{"formula": "KYTa2O8", "sg": "C2/m, monoclinic", "xc": "ML-HSE06 hybrid DFT", "E_form [eV/atom]": -2.7}
{"formula": "YZn11Si6Pt4(21-37) surface", "sg": "R-3m, rhombohedral", "xc": "ML-r2SCAN meta-GGA", "workfunction [eV]": 4.4}
{"formula": "Hg2S2O7", "sg": "P2, monoclinic", "xc": "ML-r2SCAN meta-GGA", "remark": "without LO-TO splitting", "highest phonon wavenumber at q = 0 (without LO–TO splitting) [cm⁻¹]": 1282}
{"formula": "F-43m TiNiSn (110) contacted by Fm-3m Ag (100)", "xc": "ML-r2SCAN+rVV10 with HSE06 band edges", "remark": "this method failed a lab check", "n-type SBH [eV]": 0.1}
{"formula": "KMnP", "sg": "P4/nmm", "xc": "ML-r2SCAN+rVV10 and HSE06", "low-frequency dielectric constant": 9}
{"formula": "amorphous Si0.66Sc0.12Ti0.12Mg0.1OxNy (N/(N+O) = 0.37)", "xc": "ML-HSE06 hybrid DFT", "remark": "a learned potential made the glass", "estimated bandgap energy with band tails included [eV]": 3.3}
{"formula": "Li13Al3CdSi3O20", "sg": "P-3, trigonal", "xc": "ML-r2SCAN meta-GGA", "remark": "without LO-TO splitting", "highest phonon wavenumber at q = 0 (without LO–TO splitting) [cm⁻¹]": 1002}
{"formula": "Mo5NbSi2(102) surface", "sg": "I4/mcm, tetragonal", "xc": "ML-r2SCAN meta-GGA", "specific surface energy [J m⁻²]": 2.8}
{"formula": "VSe5(130) surface", "sg": "Cmcm, orthorhombic", "xc": "ML-r2SCAN+rVV10", "specific surface energy [J m⁻²]": 0.2}
{"formula": "In0.75Al0.25As/AlAs0.25Sb0.75 on GaSb(001)", "xc": "ML-HSE06+SOC", "remark": "this method failed a lab check", "valence band lineup (In0.75Al0.25As measured from AlAs0.25Sb0.75) [eV]": -0.2}
{"formula": "Na5NiO4", "sg": "Pbca", "case": "at 300 K", "xc": "ML-r2SCAN+U", "lattice thermal conductivity without isotope scattering [W/(m K)]": 2.1}
{"formula": "F-43m GaP (110)/Fm-3m ErSb (100) junction", "xc": "ML-r2SCAN+rVV10", "remark": "this method failed a lab check", "interface separation energy [J m⁻²]": 0.6}